Estimates for ideal, clean interfaces

## hexagonal Tc (0001)/cubic GaN (111)A
ML-predicted r²SCAN+rVV10 results
remark: this method failed a lab check: work of separation
work of separation: 4 J/m²

## orthorhombic V3B4 (001)/tetragonal HgI2 (001)
ML-predicted r²SCAN+rVV10 results
remark: this method failed a lab check: work of separation
work of separation: 1.5 J/m²

## β-Co (110)/cubic Fe3O4 (110)
ML-predicted r²SCAN+rVV10 results
work of separation: 2.9 J/m²

## tetragonal K2HgO2 (001)/cubic LaAlO3 (110)
ML-predicted r²SCAN+rVV10 results
work of separation: 0.3 J/m²

## Mg (0001) in contact with rhombohedral perovskite-structured LaAlO3 (11−20)
ML-predicted r²SCAN+rVV10 results
remark: this method failed a lab check: a work of adhesion's change between two substrates
work of separation: 0.9 J/m²

## cubic V3Ge (110)/tetragonal Sr4As2O (001)
ML-predicted r²SCAN+rVV10 results
remark: this method failed a lab check: work of separation
work of separation: 1.6 J/m²

## tetragonal TiAl3 (001)/tetragonal Ta2B (001)
ML-predicted r²SCAN+rVV10 results
work of separation: 4.7 J/m²

## tetragonal Pt2Si (100)/orthorhombic Nb5B6 (010)
ML-predicted r²SCAN+rVV10 results
work of separation: 4.1 J/m²